Output of a DFT surrogate for known or invented materials (not first-principles results)

compound  symmetry  case  theory  remark  result
BL SnRhAs4  -  -  ML-r2SCAN+rVV10  this method failed a lab check  work of adhesion 0.484 J/m2
tetragonal AgCdAsO4  I-4, tetragonal  Ru(O) center  ML-HSE06  further charges may be stable  E(0/1−) - E_VBM 2.08 eV
hexagonal Pr4Zn2SnO10  P63, hexagonal  -  ML-r²SCAN  -  optical dielectric constant 4.24
monoclinic MgSO4·H2O  C2/c, monoclinic  Cu(Mg) center  ML-HSE06  further charges may be stable  E(1+/0) - E_VBM 0.31 eV
Nb (110) on MgO (001)  -  -  ML-r2SCAN+rVV10 with HSE06 band edges  -  n-type barrier height 2.60 eV
Nb (110) on C-terminated W2C (110)  -  -  ML-r2SCAN+rVV10  this method failed a lab check  interfacial work of separation 4.44 J/m2
BL Sr2CrO3Ge  -  -  ML-r2SCAN+rVV10  this method failed a lab check  work of adhesion 0.390 J/m2
neodymium dititanate pyrochlore  -  -  ML-r2SCAN+U  -  hole effective mass mh* 1.85 m₀
trigonal Mn3Sn  P3m1, trigonal  -  ML-r²SCAN  -  estimated energy band gap 0.00 eV
BaPm2PtO5  P4/mbm  Sr on Ba's site  ML-r2SCAN with HSE06 band edges  further charges may be stable; 4f levels left out  E(0/1−) - E_VBM 3.27 eV
GdSc3O6  Ia-3  Ta on Sc's site  ML-HSE06  further charges may be stable  E(1+/0) - E_VBM 4.68 eV
triclinic NiIn9O15  P-1, triclinic  -  ML-r2SCAN+U  -  shear modulus 65 GPa
orthorhombic Fe2Pd7  Fmmm, orthorhombic  neutral Vac(Pd) center, palladium-rich environment  ML-r²SCAN  -  energy of formation 1.33 eV
Hf2Sb3  P4/nmm  -  ML-r2SCAN+rVV10  -  formation energy from the elements -0.49 eV atom⁻¹
rhombohedral VCr3Si  R3m, rhombohedral  -  ML-r²SCAN  -  shear modulus 136 GPa
GdMo2Pd4  I4/mmm  -  ML-r²SCAN  -  ħω_p 4.10 eV
tetragonal PbZn3Ge4O12  P4/mmm, tetragonal  vacancy-mediated O self-diffusion, ion charge: -2, path: the easiest  ML-r2SCAN on a learned potential's paths  -  migration energy 0.86 eV
cubic GaVF3  Pm-3m, cubic  -  ML-r2SCAN+U  without LO-TO splitting  highest Γ-point phonon frequency 436 cm-1
HfIr3 on Si(001), with segregated P  -  -  ML-r²SCAN  -  interfacial energy per unit area (γ_int) -0.13 J/m2
AlAs0.5625P0.4375/Al0.25Ga0.75As interface, pseudomorphic on GaAs(001)  -  -  ML-HSE06 + SOC  this method failed a lab check  valence band discontinuity ΔEv (positive if higher in AlAs0.5625P0.4375) -0.59 eV
glassy Te15Se85  -  -  ML-r2SCAN with HSE06's shift  a learned potential made the glass; this method failed a lab check  estimated optical band gap (Tauc) 1.16 eV
monoclinic Ba2Sr2Ge3Se5O5(001)  C2, monoclinic  from the bulk band edges  ML-r²SCAN  -  ionisation energy 4.62 eV
La2FePt3Si4  P-4m2  -  ML-r²SCAN  -  ħω_p 2.44 eV
CaSnO3/La0.5Y0.5ScO3 interface, pseudomorphic on SrZr0.75Ge0.25O3(001)  -  -  an ML model of a dielectric-dependent hybrid + SOC  this method failed a lab check  valence band discontinuity ΔEv (positive if higher in CaSnO3) -0.80 eV
Al (110) on top of TiNiSn (100)  -  -  ML-r2SCAN+rVV10 with HSE06 band edges  this method failed a lab check  n-type barrier height -0.01 eV
BL KCl(H2O)2  -  -  ML-r2SCAN+rVV10  this method failed a lab check  work of adhesion 0.465 J/m2
orthorhombic CaZn2Si2O7  Cmcm, orthorhombic  Ca(Zn) center, in the growth regime where the defect forms most readily  ML-r2SCAN with HSE06 band edges  further charges may be stable  formation energy for EF in the middle of the band gap 0.97 eV
amorphous Sn43Si17Se40  -  -  ML-r2SCAN+rVV10  a learned potential made the glass  formation energy E_f -0.15 eV atom⁻¹
Ir (111) on N-terminated Ti3AlN (001)  -  -  ML-r2SCAN+rVV10  this method failed a lab check  interfacial work of separation 4.45 J/m2
trigonal CsV2AsO8(0001)  P-3, trigonal  -  ML-r²SCAN  -  ionisation energy 6.13 eV
HfMg4Ti21Ge3C5  Fm-3m  -  ML-r²SCAN  -  plasma energy ħω_p (r2SCAN) 1.60 eV
tetragonal Ba9La6Sb4As8  P41, tetragonal  -  ML-r²SCAN  -  shear modulus 23.9 GPa